Estimated by a model fitted to DFT

| formula | method | remark | work of interfacial separation [J/m2] |
|---|---|---|---|
| SrBi2Ta2O9(100) with a NbRh3(100) overlayer | ML-estimated r2SCAN+rVV10 | this method failed a lab check: work of separation | 3.09 |
| Fd-3m Bi2Ir2O7(111) on P63/m Si3N4(0001) | ML-estimated r2SCAN+rVV10 | this method failed a lab check: work of separation | 3.39 |
| InTe(110) with a HfMo2(110) overlayer | ML-estimated r2SCAN+rVV10 | - | 2.81 |
| MgSiN2(010) with a HfH2(101) overlayer | ML-estimated r2SCAN+rVV10 | this method failed a lab check: work of separation | 1.53 |
| Ga4GeO8(001) with a Hf3AlN(001) overlayer | ML-estimated r2SCAN+rVV10 | this method failed a lab check: work of separation | 3.33 |
| F-43m YNiSb(110) on P-4m2 HgCdTe2(112) [zincblende (110)] | ML-estimated r2SCAN+rVV10 | - | 1.68 |
| Cm InGa3N4(010) [wurtzite (11-20)] on Pnma CaSnO3(010) | ML-estimated r2SCAN+rVV10 | - | 2.91 |
| Pm-3m LaB6(111) on P63/mmc Ti2InN(0001) | ML-estimated r2SCAN+rVV10 | - | 3.75 |